Predictions of a model fitted to DFT for possibly hypothetical materials (not first-principles results).

Formula & Space group & Functional & Valence band DOS mass [m_e] \\
\hline
BiSbI6 & P1, triclinic & ML-r2SCAN+rVV10 & 3.1 \\
Cs4MoO5 & P-1, triclinic & ML-r2SCAN+rVV10 & 14 \\
WTeS & P-3m1, trigonal & ML-r2SCAN+rVV10 & 1.1 \\
PuOCl2 & Immm, orthorhombic & ML-r2SCAN+rVV10 & 3.7 \\
Rb4CeAc3Te8 & R-3m, rhombohedral & ML-r2SCAN+rVV10 & 16 \\
Ba2OAtF & C2/m & ML-r2SCAN+rVV10 & 8 \\
RbNaPaF6 & P-31c, trigonal & ML-r2SCAN+rVV10 & 34 \\
InF & Cmcm, orthorhombic & ML-r2SCAN+rVV10 & 1.0 \\